ML estimates (not calculations).

Formula, Method, Interfacial energy per unit area (γ_int) [J m⁻²]
PtGe/In2AsP (001), ML-r2SCAN, 0.6
BaSi/4H-SiC (000-1), ML-r2SCAN, 1.8